Estimated by a model fitted to DFT

Rh$_2$O$_3$(100) deposited on AlN(11$\bar{2}$0)
functional: surrogate r2SCAN+rVV10
work of separation: 3.9 J m⁻²

V$_3$Sn(100) deposited on Al(100)
functional: surrogate r2SCAN+rVV10
work of separation: 2.8 J m⁻²

MgSc$_2$S$_4$(110) deposited on CsF(110)
functional: surrogate r2SCAN+rVV10
work of separation: 0.8 J m⁻²

MgS(100) deposited on SnO$_2$(110)
functional: surrogate r2SCAN+rVV10
work of separation: 0.8 J m⁻²

GaN(10$\bar{1}$0)–Zn(0001) interface
functional: surrogate r2SCAN+rVV10
remark: this method failed its lab check
work of separation: 1.3 J m⁻²

TaS$_2$(0001) deposited on BaMoO$_3$(100)
functional: surrogate r2SCAN+rVV10
work of separation: 1.7 J m⁻²

MnPt(101) deposited on AgScO$_2$(0001)
functional: surrogate r2SCAN+rVV10
remark: this method failed a lab check: work of separation
work of separation: 1.8 J m⁻²

TmIn$_3$(110) deposited on MgSe$_2$(110)
functional: surrogate r2SCAN+rVV10
remark: this method failed a lab check: work of separation
work of separation: 2 J m⁻²

LiAlO$_2$(100)–Zr(0001) interface
functional: surrogate r2SCAN+rVV10
remark: this method failed a lab check: a work of adhesion's change between two substrates
work of separation: 1 J m⁻²

1T'-MoTe$_2$(001) deposited on PrMg(111)
functional: surrogate r2SCAN+rVV10
work of separation: 1.5 J m⁻²

Cr(100) deposited on RuB$_2$(110)
functional: surrogate r2SCAN+rVV10
work of separation: 3.9 J m⁻²

Fm-3m RbF(100) on I-42d MgGeP2(001)
functional: surrogate r2SCAN+rVV10
work of separation: 0.2 J m⁻²

ZnO(11$\bar{2}$0)–Cu$_3$Au(111) interface
functional: surrogate r2SCAN+rVV10
remark: this method failed a lab check: a work of adhesion's change between two substrates
work of separation: 1.3 J m⁻²

CuS(0001) deposited on CaF$_2$(110)
functional: surrogate r2SCAN+rVV10
remark: this method failed a lab check: work of separation
work of separation: 0.5 J m⁻²

AlPO$_4$(0001) deposited on Rb$_2$HgO$_2$(101)
functional: surrogate r2SCAN+rVV10
work of separation: 0.6 J m⁻²

Os(10$\bar{1}$1) deposited on Na$_3$As(10$\bar{1}$0)
functional: surrogate r2SCAN+rVV10
remark: this method failed a lab check: work of separation
work of separation: 1.6 J m⁻²

V$_3$S(110) deposited on YCu$_5$(11$\bar{2}$1)
functional: surrogate r2SCAN+rVV10
work of separation: 2.7 J m⁻²

Ag(100) deposited on Ti$_3$AlC(100)
functional: surrogate r2SCAN+rVV10
work of separation: 2.9 J m⁻²

YRh$_2$(110) deposited on RuSb$_2$(110)
functional: surrogate r2SCAN+rVV10
remark: this method failed a lab check: work of separation
work of separation: 2.7 J m⁻²

Zr$_5$Si$_3$(10$\bar{1}$1) deposited on PaIr$_3$(110)
functional: surrogate r2SCAN+rVV10
work of separation: 5 J m⁻²

Ni$_3$C(01$\bar{1}$2) deposited on TmTl(111)
functional: surrogate r2SCAN+rVV10
work of separation: 3.6 J m⁻²

KI(100) deposited on Sc$_2$O$_3$(100)
functional: surrogate r2SCAN+rVV10
work of separation: 0.7 J m⁻²

ThN(100) deposited on PaN(100)
functional: surrogate r2SCAN+rVV10
work of separation: 3 J m⁻²

Fd-3m TiW(110) [bcc (110)] on P4/nmm LaOF(101)
functional: surrogate r2SCAN+rVV10
remark: this method failed a lab check: work of separation
work of separation: 1.4 J m⁻²